* bilayer TiSiTe: ML-r²SCAN+rVV10 (remark: this method failed a lab check) work of separation 0.459 J/m²
* titanium niobium germanide TiNbGe (P-62m, No. 189), (11-21) face: ML-r2SCAN E_surf 2.02 J/m²